Approximate values: calculated results with some random noise added.

System: a-Ti0.50Si0.50/Si interface model 3 with In_Si in plane 4 (site 4, 4 Si in the first shell); functional: approximate HSE06 + spin-orbit coupling; E_seg (bulk → site): about -1.07 eV.
The short answer is that the approximate r²SCAN+rVV10 with HSE06 band edges conduction band lineup (ZrO2 measured from MgF2) for P4_2/mnm MgF2 (100) covered by Fm-3m ZrO2 (111) is about -1.47 eV.
Note on Vac_Hf-Ti_Hf in HfSiO4 (I4_1/amd, #141) (remark: Ti_Hf–v_Hf(-4) may not be converged; v_Hf(-4) may not be converged): pairing energy ((Ti_Hf-Vac_Hf) (q = -4) from Ti_Hf (q = 0) + Vac_Hf (q = -4), positive if bound) with approximate r²SCAN is about 0.33 eV.
Note that the approximate r²SCAN upper bound for the barrier height of long-range 3-D migration for migration of the C_O–Vac_O pair in zircon-type HfSiO4 (q=0) (remark: In r2SCAN a form with the empty site further from the guest, or the host further rearranged, lies up to 0.8 eV below the lowest compact form) is 1.99 eV.
System: migration of the chromium interstitial in diamond-cubic Si (q=+1, unpaired electrons: 5); functional: approximate r²SCAN; migration barrier for 3D diffusion: 1.03 eV.
